Rough figures, taken from calculations and perturbed at random

With approximate HSE06, we obtain for the O_i-O_i pair in silicon an association energy for O_i(0) + O_i(0) → O_i–O_i(0) of 0.79 eV.
Calculations on a complex of a B_Ga substitution and Be in place of one Ga atom in zinc-blende GaAs in F-43m with approximate HSE06 yield a neutral-state association energy of -0.09 eV.
With approximate HSE06, we obtain for a missing Cu atom beside Cl substituting for O in cuprite Cu2O (remark: the host may rearrange around v_Cu(0)) a binding energy evaluated at the valence band's top of 1.83 eV.
With approximate HSE06, we obtain for the Si_Zr-F_i pair in monoclinic ZrO2 (remark: the host may rearrange around Si_Zr–F_i(0); Si_Zr–F_i can rearrange into a lower defect; the host may rearrange around F_i(0); F_i can rearrange into a lower defect) a binding energy (positive if they attract) (between neutral defects) of 0.58 eV.
With approximate HSE06, we obtain for substitutional titanium on the hafnium sublattice beside a sulfur atom occupying an oxygen site in monoclinic HfO2 in P21/c an energy gain upon S_O(+4) + Ti_Hf(0) → S_O–Ti_Hf(+4) of 1.81 eV.
Calculations on the Ge_Si-O_C complex in 4H-SiC with approximate HSE06 yield a binding energy for E_F pinned at mid-gap of 0.46 eV.
With approximate HSE06, we obtain for the Zn_Ga-V_Ga complex in InGaZnO4 in P2/m (an ordered alloy) (remark: the host may rearrange around Zn_Ga–v_Ga(0); the host may rearrange around v_Ga(0); v_Ga can rearrange into a lower defect) a binding energy for all-neutral constituents of 1.11 eV.
With approximate HSE06, we obtain for Y at a site normally held by Al paired with Zr at a site normally held by Al at nearest-neighbour distance in wurtzite AlN in P63mc a binding energy of the complex formed via Y_Al(0) + Zr_Al(-1) → Y_Al–Zr_Al(-1) of 0.12 eV.
Calculations on Mg on Hf's site next to interstitial H in Hf0.5Zr0.5O2 in hafnia's polar orthorhombic form, with Hf and Zr in alternate (001) planes with approximate HSE06 yield a binding energy (positive if they attract) (Mg_Hf(-2) + H_i(-1) → Mg_Hf–H_i(-3)) of 0.01 eV.
Calculations on a vacancy of O next to a vacancy of O in hexagonal La2O3 with approximate HSE06 yield a binding energy of the complex formed via v_O(-2) + v_O(0) → v_O–v_O(-2) of -0.48 eV.
Calculations on a complex of a carbon atom occupying a nitrogen site and fluorine replacing a nitrogen atom in wurtzite GaN with approximate HSE06 yield a E_B (neutral) of 2.37 eV.
Calculations on an Y_Ge substitution next to interstitial hydrogen in α-quartz GeO2 in P3121 with approximate HSE06 (remark: Y_Ge can rearrange into a lower defect) yield an energy lowering upon pairing, Y_Ge(-1) + H_i(+1) → Y_Ge–H_i(0) of 1.36 eV.
With approximate HSE06, we obtain for one Ti atom in place of a host Ga atom as a nearest neighbour of the Ge-on-Ga substitution in β-Ga2O3 a binding energy for E_F pinned at the host's own trapped hole's level of -0.71 eV.
With approximate HSE06, we obtain for the P-on-Ge substitution directly beside a single B atom replacing Ge in zinc-blende SiGe (an ordered alloy) an energy released by the reaction B_Ge(-1) + P_Ge(+1) → B_Ge–P_Ge(0) of 0.08 eV.
With approximate HSE06, we obtain for a single C atom replacing N as a nearest neighbour of B substituting for Si in Si2N2O in Cmc21 (remark: B_Si–C_N can rearrange into a lower defect) a binding energy for B_Si(-1) + C_N(0) → B_Si–C_N(-1) of 0.48 eV.
With approximate HSE06, we obtain for a Mg atom occupying a Ga site paired with S at a P site in zinc-blende GaP a binding energy for all-neutral constituents of 2.74 eV.
Calculations on Ge on Si's site next to N on O's site in α-quartz SiO2 in P3221 with approximate HSE06 yield a binding energy (positive if they attract) (Ge_Si(0) + N_O(+1) → Ge_Si–N_O(+1)) of -0.08 eV.
With approximate HSE06, we obtain for B on C's site next to a vacancy of C in diamond a binding energy (attraction positive) for B_C(-1) + v_C(-1) → B_C–v_C(-2) of -0.66 eV.
Calculations on O substituting for N adjacent to a single O atom replacing N in h-BN with approximate HSE06 yield a binding energy (positive if they attract) (O_N(0) + O_N(+1) → O_N–O_N(+1)) of 0.54 eV.
With approximate HSE06, we obtain for Be at a site normally held by Ga adjacent to a single Sn atom replacing In in CuAu-I ordered InGaAs2 in P-4m2 (an ordered alloy) (remark: Be_Ga–Sn_In(0) can rearrange into a lower defect) an energy lowering upon pairing, Be_Ga(-1) + Sn_In(+1) → Be_Ga–Sn_In(0) of -0.1 eV.
With approximate HSE06, we obtain for the nearest-neighbour configuration of C substituting for O and substitutional Mg on the Al site in α-Al2O3 a fixed-charge binding energy (q = +1) of 1.3 eV.
With approximate HSE06, we obtain for a complex of the Ga-on-Ti substitution and Mg on the Ti sublattice at nearest-neighbour separation in rutile TiO2 (remark: sensitive to the host's soft mode; Ga_Ti–Mg_Ti(0) may not be converged) a neutral complex dissociation energy of -0.11 eV.
Calculations on Ti substituting for Mg adjacent to the Ga-on-Mg substitution in MgO in Fm-3m with approximate HSE06 yield an energy released by the reaction Ga_Mg(+1) + Ti_Mg(+2) → Ga_Mg–Ti_Mg(+3) of -0.7 eV.
With approximate HSE06, we obtain for S at a site normally held by O in the first coordination shell of Li on the Zn sublattice in wurtzite ZnO (remark: a level of Li_Zn(0) may be missing; Li_Zn probably holds its hole too weakly here) a binding energy (positive if they attract) (between neutral defects) of 0.57 eV.
With approximate HSE06, we obtain for Ca on Y's site next to Hf on Y's site in cubic Y2O3 in Ia-3 a binding energy (positive if they attract) (Ca_Y(-1) + Hf_Y(0) → Ca_Y–Hf_Y(-1)) of 0.06 eV.
Calculations on a nearest-neighbor pair of a vacancy on the Hf site and Si substituting for Hf in hafnon, HfSiO4 with approximate HSE06 (remark: the host may rearrange around Si_Hf–v_Hf(+3); the host may rearrange around v_Hf(+2)) yield a binding energy (attraction positive) for Si_Hf(+1) + v_Hf(+2) → Si_Hf–v_Hf(+3) of 1.25 eV.